Estimates, from a fitted model

# ML-estimated Young's modulus [GPa]; ML-estimated total thermal conductivity [W/(m K)]
NaPrO2 is 117 3.1
Ti0.07V0.93C is 446 27
Pd1.0125Mn0.975Te0.9125O0.1 is 55 1.7
TaIr5O10 is 229 11
CuPbInTe3 is 40.1 0.76
Ce2Zn3P6 is 115 2.5
TiC0.817Zr0.043N0.1 (Fm-3m) is 438 30
Nd4TaCrO10 is 190 1.3